Surrogate-model predictions

| crystal | functional | remark | work of separation [J/m²] |
|---|---|---|---|
| Hf(0001) on YB-ended YB2(11−21) (aluminium diboride structure) | ML-estimated r²SCAN+rVV10 | this method has passed no lab check, and failed one on pairs that react | 3.67 |
| lithium (100)/barium hydride iodide (001) interface | ML-estimated r²SCAN+rVV10 | this method failed a lab check: work of separation | 0.24 |
| iron monostannide (0001)/LaZn (111) interface | ML-estimated r²SCAN+rVV10 | - | 2.74 |
| vanadium (110)/PdHg (110) interface | ML-estimated r²SCAN+rVV10 | - | 3.37 |
| Fm-3m TbAs(100) on R3m ZrCl2(0001) | ML-estimated r²SCAN+rVV10 | this method failed a lab check: work of separation | 0.34 |
| Fm-3m Ni(111) on C2/c Cu6Sn5(110) | ML-estimated r²SCAN+rVV10 | - | 2.84 |
| PaAs (100)/barium tungstate (001) interface | ML-estimated r²SCAN+rVV10 | this method failed a lab check: work of separation | 1.5 |
| V3Ge (100)/nickel monosilicide (001) interface | ML-estimated r²SCAN+rVV10 | - | 3.49 |
| Fm-3m CoSi2(110) on Fm-3m Pb(111) | ML-estimated r²SCAN+rVV10 | - | 1.8 |
| chromium aluminum carbide (10-10)/trinickel diselenide (10-11) interface | ML-estimated r²SCAN+rVV10 | - | 1.49 |
| LaGa2 (10-12)/Cu2CdSiTe4 (001) interface | ML-estimated r²SCAN+rVV10 | this method failed a lab check: work of separation | 1.61 |
| Fd-3m Ge(111) on P-3m1 TiS2(0001) | ML-estimated r²SCAN+rVV10 | - | 0.87 |